Estimated by a model fitted to DFT

Cmce LaOS(110) on P63/mmc YSF(0001) by ML-predicted r²SCAN+rVV10 => interfacial work of separation 0.88 J/m²
cubic ZnS(110)/orthorhombic LaFeO₃(100) by ML-predicted r²SCAN+rVV10 => interfacial work of separation 1.24 J/m²
P-3m1 TiSe2(0001) on Fm-3m ErSb(100) by ML-predicted r²SCAN+rVV10 => interfacial work of separation 0.67 J/m²
tetragonal TiAlN₂(001) [rock salt (100)]/tetragonal Nb₅Te₄(110) by ML-predicted r²SCAN+rVV10 => interfacial work of separation 1.04 J/m²
cubic SrTl(110)/hexagonal PtSn(10-10) by ML-predicted r²SCAN+rVV10 => interfacial work of separation 1.91 J/m²
P63/mmc C(0001) on P-3m1 Mg3Sb2(10-11) by ML-predicted r²SCAN+rVV10 (remark: this method failed a lab check: work of separation) => interfacial work of separation 0.3 J/m²
Pm-3m NbIr3(111) on Im-3m Nb(100) by ML-predicted r²SCAN+rVV10 => interfacial work of separation 4.78 J/m²
tetragonal WB(112)/orthorhombic CaCl₂(110) by ML-predicted r²SCAN+rVV10 (remark: this method failed a lab check: work of separation) => interfacial work of separation 0.56 J/m²
tetragonal Cu₂CdSiTe₄(001)/cubic KCl(100) by ML-predicted r²SCAN+rVV10 => interfacial work of separation 0.26 J/m²
orthorhombic BaPd(010)/TiSi₂(111) [Fddd] by ML-predicted r²SCAN+rVV10 => interfacial work of separation 1.45 J/m²
I4/mmm VNi3(001) on P63/mmc V2AlC(0001) by ML-predicted r²SCAN+rVV10 => interfacial work of separation 5.87 J/m²
cubic FeCo(110)/hexagonal NbN(10-10) by ML-predicted r²SCAN+rVV10 => interfacial work of separation 3.26 J/m²